Estimated by a model fitted to DFT

According to surrogate r2SCAN+rVV10, hexagonal LaGa₂(0001) with a face-centered cubic Au(100) overlayer has an ideal work of separation of 3 J/m^2.
According to surrogate r2SCAN+rVV10, Re(0001) on WO2(100) (tugarinovite structure) (remark: this method has passed no lab check, and failed one on pairs that react) has an ideal work of separation of 2.2 J/m^2.
According to surrogate r2SCAN+rVV10, SiO₂(100) [I4̄2d] with an α-Ta(110) overlayer (remark: this method failed a lab check: work of separation) has an ideal work of separation of 2.7 J/m^2.
According to surrogate r2SCAN+rVV10, rhombohedral YOF(0001) with a cubic Yb(111) overlayer (remark: this method failed a lab check: work of separation) has an ideal work of separation of 0.9 J/m^2.
At the surrogate r2SCAN+rVV10 level, V(110) in contact with CaMoO₄(112) (remark: this method failed a lab check: a work of adhesion's change between two substrates) shows an ideal work of separation of 2.2 J/m^2.
At the surrogate r2SCAN+rVV10 level, monoclinic Cu₆Sn₅(110) with an orthorhombic CuTe(001) overlayer shows an ideal work of separation of 0.6 J/m^2.
According to surrogate r2SCAN+rVV10, Cu(001) on LiF(110) (rock salt structure) (remark: this method failed a lab check: a work of adhesion's change between two substrates) has an ideal work of separation of 0.6 J/m^2.
According to surrogate r2SCAN+rVV10, C11b TaNi₂(001) with an orthorhombic Y₃Ge₅(011) overlayer has an ideal work of separation of 3.4 J/m^2.
According to surrogate r2SCAN+rVV10, TaN(101̄1) [P6̄2m] with a tetragonal Ta₃B₂(111) overlayer has an ideal work of separation of 4 J/m^2.
At the surrogate r2SCAN+rVV10 level, orthorhombic CuSe₂(001) with a hexagonal Nb₂GaC(0001) overlayer shows an ideal work of separation of 4 J/m^2.
According to surrogate r2SCAN+rVV10, rhombohedral RbLaS₂(0001) with a tetragonal Mo₂N(001) overlayer (remark: this method failed a lab check: work of separation) has an ideal work of separation of 0.3 J/m^2.
According to surrogate r2SCAN+rVV10, hexagonal MoN(101̄1) with a hexagonal Co(101̄1) overlayer has an ideal work of separation of 3.5 J/m^2.
According to surrogate r2SCAN+rVV10, tetragonal LaCuOS(102) with a cubic RuSi(110) overlayer has an ideal work of separation of 1.4 J/m^2.
At the surrogate r2SCAN+rVV10 level, hexagonal BN(0001) with a rhombohedral CdCN₂(011̄2) overlayer shows an ideal work of separation of 0.4 J/m^2.
At the surrogate r2SCAN+rVV10 level, Pm-3n Nb3Au(100) on R-3m SrSn2As2(0001) shows an ideal work of separation of 2.1 J/m^2.
According to surrogate r2SCAN+rVV10, Be(0001) on NaTaO3(120) (orthorhombic perovskite structure) (remark: this method failed a lab check: a work of adhesion's change between two substrates) has an ideal work of separation of 0.7 J/m^2.